Predictions of a model fitted to DFT for known or invented materials (not first-principles results)

The point defect Va(O) in monoclinic PtSiO₄ [P2₁/c, monoclinic] was studied in ML-r²SCAN with HSE06 band edges (remark: further charges may be stable), where its transition level ε(0/-1) measured from the VBM equals 2.04 eV.
Within ML-GW (G0W0@r²SCAN), tetragonal GaCo₂Nb₂Sb [I4̄2d, tetragonal] is found to have a predicted bandgap of 0.92 eV.
CrPd on amorphous SiO2 was studied in ML-DFT (r2SCAN) (remark: a learned potential made the glass; this method failed a lab check), where its effective work function of the metal on the dielectric equals 4.41 eV.
Within ML-r²SCAN, without spin-orbit coupling, averaged at 300 K, over all directions, rhombohedral Sn₁₂Bi₇Ca₁₂SbO₄₈ [R3̄, rhombohedral] is found to have an average effective mass of holes of 5.4 m_0.